formula, symmetry, functional, result
orthorhombic Zn₃RhPd, No. 63, ML-r2SCAN, mass density 9.8 g/cm^3
monoclinic CuSn₃O₉, No. 9, ML-r2SCAN+U shifted to the HSE06 gap, absorption coefficient at 589 nm from direct transitions 11.1 per μm
SrLa2AgCo, Cmmm, ML-r2SCAN, C_abs/V of a small sphere in water (700–1350 nm) 6.05 μm²/μm³
tetragonal La₂Pd₄Zn₃Al, No. 115, ML-r2SCAN, lowest unscreened intraband plasma energy over electric-field directions 3.35 eV
monoclinic AgZr₂(PO₄)₃, No. 15, ML-r2SCAN shifted to the HSE06 gap, photon energy hν at the 10 per micron onset of direct absorption 6.32 eV
orthorhombic ScNiSi, No. 63, ML-r2SCAN, elastic modulus c12 86 GPa
triclinic K₄CdSbAs, No. 2, ML-r2SCAN + spin-orbit coupling, r2SCAN band gap with spin-orbit coupling 0.93 eV
monoclinic Ba₂InGa₃Se₈, No. 4, ML-r2SCAN+rVV10 shifted to the HSE06 gap, real refractive index (589 nm) 2.62